Machine-learning estimates, not calculations

beta-Ga2O3, vacant Ga site and a single Mo atom replacing Ga side by side / ML-estimated HSE06 / energy lowering upon pairing, Mo_Ga(+2) + v_Ga(0) → Mo_Ga–v_Ga(+2): 1.69 eV
monoclinic ZrO2, single Li atom replacing Zr adjacent to Ga on the Zr sublattice / ML-estimated HSE06 / association energy for Ga_Zr(-1) + Li_Zr(-3) → Ga_Zr–Li_Zr(-4): -0.21 eV
alpha-GaN, O interstitial beside interstitial Na / ML-estimated HSE06 (remark: shallow levels aren't counted) / +1/-1 level relative to the VBM: 2.17 eV
β-Si3N4, Hf at a Si site next to S at a N site / ML-estimated HSE06 (remark: shallow levels aren't counted) / transition level above valence band (+1/0): 3.81 eV
monoclinic HfO2, C occupying one Hf site and Ta at a site normally held by Hf side by side / ML-HSE06 (remark: shallow levels aren't counted) / energy of the +2/+1 transition below the conduction band bottom: 5.15 eV
zinc-blende ZnSe, nearest-neighbor pair of a Cl interstitial and Si on the Se site / ML-predicted HSE06 / binding energy (positive if they attract) (Si_Se(0) + Cl_i(-1) → Si_Se–Cl_i(-1)): 0.87 eV
diamond cubic Si in Fd-3m, interstitial F next to interstitial Na / ML-HSE06 / binding energy associated with F_i(+1) + Na_i(+1) → F_i–Na_i(+2): -0.15 eV
tetragonal SrTiO3, Nb on Sr's site next to Re on Ti's site / estimated HSE06 (remark: shallow levels aren't counted) / location of ε(+1/0) above the valence band edge: 3.26 eV
α-Al2O3, substitutional Br on the O site directly beside the Na_i defect / surrogate HSE06 (remark: shallow levels aren't counted) / transition level for 0/-2 relative to the VBM: 7.93 eV
4H-SiC, Ca_Si-H_i pair / estimated HSE06 / binding energy (positive if they attract) (Fermi level at the valence band's top): 1.34 eV
La2O3 in P-3m1, Cl in interstitial configuration carrying total charge +1, hexagonal / ML-predicted r2SCAN / rate-limiting migration barrier: 1.2 eV
α-quartz SiO2, interstitial Fe paired with a Na atom at an interstitial site / ML-HSE06 / neutral complex dissociation energy: 1.11 eV
anatase TiO2, Mo interstitial in the +2 charge state / ML-predicted r2SCAN / migration energy: 1.45 eV
bulk hexagonal BN, In on B's site next to Si on B's site / surrogate HSE06 / binding energy of the pair in charge state 0: 0.49 eV
diamond-cubic Ge, 1NN complex of the B_Ge substitutional defect with a single Be atom replacing Ge / estimated HSE06 / binding energy, neutral complex from neutral partners: -0.87 eV
wurtzite ZnO, La at a site normally held by Zn as a nearest neighbour of P substituting for O / ML-estimated HSE06 / binding energy (positive if they attract) (Fermi level at the valence band's top): -0.65 eV
ZnTe in F-43m, Mo_Zn-S_Te pair / surrogate HSE06 / binding energy (positive if they attract) (Mo_Zn(-1) + S_Te(0) → Mo_Zn–S_Te(-1)): 0.32 eV
zinc-blende GaAs, La substituting for Ga directly beside Ge substituting for Ga / surrogate HSE06 / binding energy associated with Ge_Ga(+1) + La_Ga(0) → Ge_Ga–La_Ga(+1): 0.06 eV
bixbyite Y2O3, Zn on Y's site next to interstitial O / estimated HSE06 / binding energy (positive if they attract) (Zn_Y(-1) + O_i(-2) → Zn_Y–O_i(-3)): -0.34 eV
MgO in Fm-3m, As on Mg's site next to a vacancy of O / ML-predicted HSE06 / binding energy (positive if they attract) (between neutral defects): 1.58 eV
Hf0.5Zr0.5O2 in hafnia's polar orthorhombic form, with Hf and Zr in alternate (001) planes, nearest-neighbour pair of the Cd-on-Zr substitution and substitutional Ta on the Zr site / ML-HSE06 (remark: shallow levels aren't counted) / distance of the -3/-5 level below the conduction band: 0.1 eV
orthorhombic Si2N2O, Fe_i defect directly beside C on the O sublattice / ML-predicted HSE06 (remark: shallow levels aren't counted) / transition level above valence band (-1/-2): 5.37 eV
wurtzite AlN, complex of bromine replacing a nitrogen atom and strontium replacing an aluminum atom / surrogate HSE06 / binding energy (positive if they attract) (Br_N(+2) + Sr_Al(0) → Br_N–Sr_Al(+2)): 0.7 eV
TiC in Fm-3m, substitutional Ca on the Ti sublattice diffusing with a Ti vacancy, rock-salt / ML-predicted r2SCAN / migration enthalpy: 5.05 eV
diamond, one I atom in place of a host C atom paired with a vacant C site at nearest-neighbour distance / ML-predicted HSE06 / equilibrium binding energy at the valence band's top: 6.17 eV
HfSiO4, +1 state of the Zn interstitial, zircon-type / estimated HSE06 / rate-limiting migration barrier: 0.25 eV
romarchite (SnO), 1NN complex of Fe at an interstitial site with the Co interstitial / ML-estimated HSE06 / binding energy evaluated at mid-gap: -0.17 eV
GaP, diffusing Ta interstitials in the +4 charge state, zinc-blende / ML-predicted r2SCAN / hopping barrier for long-range diffusion: 2.14 eV
bixbyite In2O3, one Ti atom in place of a host In atom and C at a site normally held by In side by side / surrogate HSE06 (remark: shallow levels aren't counted) / thermodynamic charge transition level (+3/+2) from the valence band: 0.22 eV
quartz-type GeO2, Cl on the O site next to K on the Ge site / ML-estimated HSE06 / energy released by the reaction Cl_O(+1) + K_Ge(0) → Cl_O–K_Ge(+1): 1.97 eV
zinc-blende InP, Al_In-Cr_i pair / estimated HSE06 (remark: shallow levels aren't counted) / transition level above valence band (+2/+1): 0.42 eV
Sc2O3 in Ia-3, C hopping via vacancies, bixbyite, on Sc's site, paired with a vacancy of Sc, charge -2 / ML-r2SCAN / energy barrier for diffusion (excluding formation): 2.48 eV